formula & functional & remark & E$_c$ − E$_F$ at the interface [eV] \\
\hline
Cu(111)/CaO(100) Schottky contact & ML-r2SCAN+rVV10 with HSE06 band edges & this method failed a lab check & 2.62 \\
LaCd(111)/Gd$_3$GaO$_6$(110) Schottky contact & ML-r2SCAN+rVV10 with HSE06 band edges & this method failed a lab check; 4f levels left out & 1.09 \\
Zr$_5$Ge$_3$(10-10)/CaS(100) Schottky contact & ML-r2SCAN+rVV10 with HSE06 band edges & this method failed a lab check & 0.26 \\
HfB$_2$(0001)/B$_6$P(0001) Schottky contact & ML-r2SCAN+rVV10 with HSE06 band edges & this method failed a lab check & 1.18 \\
Mo$_2$C(101)/K$_3$As(0001) Schottky contact, coincidence cell 2 & ML-r2SCAN+rVV10 with HSE06 band edges & this method failed a lab check & -0.45 \\
Sn(101)/CuBS$_2$(110) Schottky contact & ML-r2SCAN+rVV10 with HSE06 band edges & this method failed a lab check & 1.41 \\
Cu$_3$Ge(100)/6H SiC(0001)B Schottky contact & ML-r2SCAN+rVV10 with HSE06 band edges & this method failed a lab check & 1.30 \\
RuAl(110)/PbTe(110) Schottky contact, coincidence cell 2 & ML-r2SCAN+rVV10 with HSE06 band edges & this method failed a lab check & -0.24 \\
PtSe$_2$(0001)/GdTaO$_4$(11-1) Schottky contact & ML-r2SCAN+rVV10 with HSE06 band edges & this method failed a lab check; 4f levels left out & 2.64 \\
Ag(110)/GaSb(110) Schottky contact & ML-r2SCAN+rVV10 with HSE06 band edges & this method failed a lab check & 0.58 \\
BaPd(010)/LaInO$_3$(100) Schottky contact & ML-r2SCAN+rVV10 with HSE06 band edges & this method failed a lab check & 0.83 \\
Pt$_2$Te$_3$(0001)/CdCl$_2$(0001) Schottky contact & ML-r2SCAN+rVV10 with HSE06 band edges & this method failed a lab check & 0.73 \\
Co$_2$AlSi$_2$(0001)/Bi$_2$O$_2$Te(101) Schottky contact & ML-r2SCAN+rVV10 with HSE06 band edges & this method failed a lab check & -0.51 \\
PtTe$_2$(0001)/BiInO$_3$(110) Schottky contact & ML-r2SCAN+rVV10 with HSE06 band edges & this method failed a lab check & 1.97 \\
TiSi$_2$(021) [Cmcm]/hexagonal CdS(10-10) Schottky contact & ML-r2SCAN+rVV10 with HSE06 band edges & this method failed a lab check & 0.23 \\
P63/mmc MnSb(10-10) on P4/nmm ThOTe(001) & ML-r2SCAN+rVV10 with HSE06 band edges & this method failed a lab check & -0.06 \\
Fm-3m TiN(100) on P63/mmc CaIn2P2(10-10) & ML-r2SCAN+rVV10 with HSE06 band edges & this method failed a lab check & 1.28 \\
In(110)/GaTaO$_4$(010) [Pbcn] Schottky contact & ML-r2SCAN+rVV10 with HSE06 band edges & this method failed a lab check & 0.97 \\
Ta$_2$Se(001)/Bi$_4$Si$_3$O$_{12}$(110) Schottky contact & ML-r2SCAN+rVV10 with HSE06 band edges & this method failed a lab check & 1.59 \\
P4/mmm MnIr(110) on P4mm BaTiO3(100) & ML-r2SCAN+rVV10 with HSE06 band edges & this method failed a lab check & 0.36 \\
Fm-3m Co2FeAl(110) on R-3m GeSb2Te4(0001) & ML-r2SCAN+rVV10 with HSE06 band edges & this method failed a lab check & -0.05 \\
Mo(110)/YAlO$_3$(100) Schottky contact, coincidence cell 2 & ML-r2SCAN+rVV10 with HSE06 band edges & this method failed a lab check & 2.74 \\
Fm-3m Cu(111) on P-4m2 Si3Ge(210) [diamond structure (310)], fit 4 & ML-r2SCAN+rVV10 with HSE06 band edges & this method failed a lab check & 0.49 \\
Bi(01-15)/cubic CuI(100) Schottky contact & ML-r2SCAN+rVV10 with HSE06 band edges & this method failed a lab check & 1.89 \\
Cu(111)/B3 MgS(111)B Schottky contact, coincidence cell 4 & ML-r2SCAN+rVV10 with HSE06 band edges & this method failed a lab check & 1.89 \\
ZrSi$_2$(010)/ScAl$_3$C$_3$(10-10) Schottky contact & ML-r2SCAN+rVV10 with HSE06 band edges & this method failed a lab check & 0.26 \\
Au(111)/NaMgAs(001) Schottky contact & ML-r2SCAN+rVV10 with HSE06 band edges & this method failed a lab check & 1.08 \\
Mo$_2$C(101)/MgAl$_2$O$_4$(111) Schottky contact & ML-r2SCAN+rVV10 with HSE06 band edges & this method failed a lab check & 2.67 \\
HfW$_2$(100)/LaTaO$_4$(100) Schottky contact & ML-r2SCAN+rVV10 with HSE06 band edges & this method failed a lab check & 0.49 \\
P63/mcm Sc5Si3(10-10) on P6322 SrTa4O11(11-20) & ML-r2SCAN+rVV10 with HSE06 band edges & this method failed a lab check & 0.59 \\
LaSb(100)/SiO$_2$(100) [P4$_3$2$_1$2] Schottky contact & ML-r2SCAN+rVV10 with HSE06 band edges & this method failed a lab check & 3.06 \\
Pnma NiGe(001) on F-43m ZnSe(110) & ML-r2SCAN+rVV10 with HSE06 band edges & this method failed a lab check & 0.99 \\